{"formula": "β-Ga2O3/β-(AlxGa1−x)2O3 (x = 0.125) heterostructure, (−201) orientation, at the in-plane lattice constant of β-Al1.25In0.25Ga0.5O3", "xc": "an ML model of a dielectric-dependent hybrid + SOC", "remark": "this method failed a lab check", "hole barrier from the first layer into the second [eV]": 0.02}
{"formula": "SrHfO3/PbZrO3 heterostructure, (001) orientation, at the in-plane lattice constant of Ca0.5Pb0.5Sn0.5Ti0.5O3", "xc": "an ML model of a dielectric-dependent hybrid + SOC", "remark": "this method failed a lab check", "hole barrier from the first layer into the second [eV]": -1.29}
{"formula": "SrHfO3/AgTaO3 heterostructure, (001) orientation, at the in-plane lattice constant of GdScO3", "xc": "an ML model of a dielectric-dependent hybrid + SOC", "remark": "this method failed a lab check", "hole barrier from the first layer into the second [eV]": -0.97}
{"formula": "SrZrxSn1−xO3 (x = 0.25)/KNbxSb1−xO3 (x = 0.25) heterostructure, (001) orientation, at the in-plane lattice constant of LaGa0.25Sc0.75O3", "xc": "an ML model of a dielectric-dependent hybrid + SOC", "remark": "this method failed a lab check", "hole barrier from the first layer into the second [eV]": -0.22}
{"formula": "BiScO3/PbHfxTi1−xO3 (x = 0.25) heterostructure, (001) orientation, at the in-plane lattice constant of YScO3", "xc": "an ML model of a dielectric-dependent hybrid + SOC", "remark": "this method failed a lab check", "hole barrier from the first layer into the second [eV]": -0.12}
{"formula": "NaNbO3/BaSnO3 heterostructure, (001) orientation, at the in-plane lattice constant of LaInO3", "xc": "an ML model of a dielectric-dependent hybrid + SOC", "remark": "this method failed a lab check", "hole barrier from the first layer into the second [eV]": 0.66}
{"formula": "PbTiO3/CaZrO3 heterostructure, (001) orientation, at the in-plane lattice constant of NaTa0.25Nb0.75O3", "xc": "an ML model of a dielectric-dependent hybrid + SOC", "remark": "this method failed a lab check", "hole barrier from the first layer into the second [eV]": 1.52}
{"formula": "KNbO3/SrxPb1−xHfO3 (x = 0.5) heterostructure, (001) orientation, at the in-plane lattice constant of BaSnO3", "xc": "an ML model of a dielectric-dependent hybrid + SOC", "remark": "this method failed a lab check", "hole barrier from the first layer into the second [eV]": -0.47}
{"formula": "AgNbO3/PbTiO3 heterostructure, (001) orientation, at the in-plane lattice constant of LaAl0.75Lu0.25O3", "xc": "an ML model of a dielectric-dependent hybrid + SOC", "remark": "this method failed a lab check", "hole barrier from the first layer into the second [eV]": -0.25}
{"formula": "SrSnO3/LaScO3 heterostructure, (001) orientation, at the in-plane lattice constant of K0.5Ag0.5TaO3", "xc": "an ML model of a dielectric-dependent hybrid + SOC", "remark": "this method failed a lab check", "hole barrier from the first layer into the second [eV]": -0.79}
{"formula": "PbSnxTi1−xO3 (x = 0.25)/BaSnO3 heterostructure, (001) orientation, at the in-plane lattice constant of BiScO3", "xc": "an ML model of a dielectric-dependent hybrid + SOC", "remark": "this method failed a lab check", "hole barrier from the first layer into the second [eV]": 1.45}
{"formula": "KTaxNb1−xO3 (x = 0.25)/PbTiO3 heterostructure, (001) orientation, at the in-plane lattice constant of SrHf0.25Ti0.75O3", "xc": "an ML model of a dielectric-dependent hybrid + SOC", "remark": "this method failed a lab check", "hole barrier from the first layer into the second [eV]": -1.11}